Surrogate-model predictions for possibly hypothetical materials (not first-principles results).

BaSr4Ca3Ti4O16 (Pnma) was studied in ML-r2SCAN (remark: without LO-TO splitting), where its top zone-centre optical mode equals 815 cm-1. Within ML-r2SCAN, a (1 0 -1) slab of Ag2 Au5 Zn5 (C2/m) is found to have a surface energy per unit area of 0.94 J m⁻². Within ML-r2SCAN, a neutral zirconium vacancy (V_Zr) in Ge1 Ti1 Zr1 (P4/nmm) (Zr-rich regime) is found to have an E_form of 3.88 eV. An arsenic vacancy (V_As) in As1 P1 Si1 Zn1 (I2₁2₁2₁) was studied in ML-HSE06 (remark: further charges may be stable), where its (+/0) defect level above the top of the valence band equals 0.69 eV. Within ML-r2SCAN, ScPt on top of Al₂O₃ (remark: a learned potential made the glass) is found to have a W_sep (unrelaxed) of 2.73 J m⁻². Within ML-r2SCAN, Fe2 Ge1 S8 Zn3 (P-4) is found to have a K0 of 47.3 GPa. ScAl₃ on an AlP(001) substrate was studied in ML-r2SCAN, where its specific interfacial energy equals 0.79 J m⁻². The (110) surface of ScHfSi (Pmc21) was studied in ML-RPBE, where its RPBE-calculated chlorine adsorption energy ΔE_Cl* equals -2.71 eV. Within ML-PBEsol, Ag2 Al1 Mg2 O12 Sb3 (Cc) is found to have a K0 of 139 GPa. Within ML-r2SCAN+rVV10, Cd4 In4 Se16 Ti3 (Pnnm) is found to have an estimated band gap of 0.88 eV. Within ML-r2SCAN, O3 Ra1 Tc1 (Imm2) (remark: without LO-TO splitting) is found to have a top zone-centre optical mode of 679 cm-1. amorphous Ni95H5 at 2.424 g/cm³ was studied in ML-r2SCAN+rVV10 (remark: a learned potential made the glass), where its energy of formation ΔEf equals 0.25 eV atom⁻¹.